Please note that all values here are machine-learned estimates of the indicated method's results, not actual calculations or measurements. Some random noise has been added.

Q: What is the ML-r2SCAN+rVV10 relaxed work of separation for Na(110) deposited over H at 3/4 monolayer coverage on TiO2-ended SrTiO3(001) (cubic perovskite structure) (remark: this method failed a lab check: a work of adhesion's change between two substrates)? A: about 1.1 J/m².
We consider a film of Tl(0001) on C40-type TaSi2(10-11) with a sheet density of 1.3e15 Mg atoms per cm² at the interface (remark: not checked against measurements), for which the ML-r2SCAN work of adhesion (energy per area to part the interface into relaxed surfaces, leaving the impurity where the energy is lower) is 1.1 J/m².
ML-r2SCAN | Cu(111) on rutile-type TiO2(110) with 10.5 atoms of Al per square nanometre trapped beneath the film (remark: not checked against measurements) | interfacial work of separation | about 1.6 J/m2
For Sb(0001) on C54-type TiSi2(001) with O at 3/4 monolayer coverage where the two meet (remark: not checked against measurements), the relaxed work of adhesion at the ML-r2SCAN level of theory is 0.34 J/m2.
ML-r2SCAN+rVV10 | the interface between Ir(001) and TiO2(100) (rutile structure) containing P at an areal density of 12.3 nm^-2 (remark: this method failed a lab check: a work of adhesion's change between two substrates) | work of separation (relaxed separated slabs minus the joined interface, per unit area, with the impurity on its preferred side) | 0.4 J/m2
The film-substrate work of separation (including relaxation, with the impurity remaining on the surface where it is more stable) obtained with ML-r2SCAN+rVV10 for TaC(001) (rock salt structure) covered first with 5.0e14 O atoms per square centimetre and then with CuAu(101) (remark: this method has passed no lab check, and failed one on pairs that react) is about 1.0 J/m².
Going by ML-r2SCAN+rVV10, the work of separation for the Ru(0001)/YF3(001) (β-YF3 structure) interface with 6.9 atoms of S per square nanometre (remark: this method failed a lab check: a work of adhesion's change between two substrates) should be 0.60 J/m².
Result for an interface holding 9.4e14 atoms/cm² of F between Bi(0001) and Fe2P-type Pd2Si(10-11) (remark: this method has passed no lab check, and failed one on pairs that react), ML-r2SCAN+rVV10 level, impurity-modified work of separation: about 0.74 J/m2.
Here the work of separation (relaxed separated slabs minus the joined interface, per unit area, with the impurity on its preferred side) for an interface holding an amount of Cr equivalent to 0.23 ML between Ta(110) and baddeleyite-type HfO2(001) (remark: this method failed a lab check: a work of adhesion's change between two substrates) is given by ML-r2SCAN+rVV10 as 2.4 J/m2.
The ML-r2SCAN+rVV10 functional places the relaxed work of separation (impurity left on the energetically preferred surface) for Ca(111) bonded to rock salt-type TiN(110) with C impurities at 1.3e15 cm⁻² in between (remark: this method has passed no lab check, and failed one on pairs that react) at about 1.69 J/m².
Estimated impurity-modified work of separation for the TiN(001)-on-Hf-ended orthorhombic perovskite-type SrHfO3(101) interface carrying N at a coverage of 0.44 ML (remark: this method failed a lab check: a work of adhesion's change between two substrates) (ML-r2SCAN+rVV10): 0.5 J/m².
With the ML-r2SCAN+rVV10 functional, the film-substrate work of separation (including relaxation, with the impurity remaining on the surface where it is more stable) for Ti-ended tetragonal perovskite-type PbTiO3(100) covered first with 0.56 ML of C and then with Mo(110) (remark: this method failed a lab check: a work of adhesion's change between two substrates) works out to about 1.2 J/m2.
For Cd(0001) on anti-rutile-type Ti2N(110) with 2.4e14 atoms/cm² of F between them (remark: this method has passed no lab check, and failed one on pairs that react), the ML-r2SCAN+rVV10 impurity-modified work of separation is 1.7 J/m².
For Cu(111) deposited over Zr at an areal density of 12.6 nm^-2 on RhSi(001) (FeSi structure) (remark: not checked against measurements), the relaxed work of separation (cost per unit area of detaching the film, with the impurity on the more favourable face) at the ML-r2SCAN level of theory is 3.1 J/m2.
Method: ML-r2SCAN+rVV10; property: interfacial work of separation (both surfaces relaxed, impurity retained by the one that binds it more strongly); structure: Ga(010) in contact with rock salt-type NaF(001) across an interface containing N impurities at 4.8e14 cm⁻² (remark: this method failed a lab check: a work of adhesion's change between two substrates); value: 0.30 J/m2.
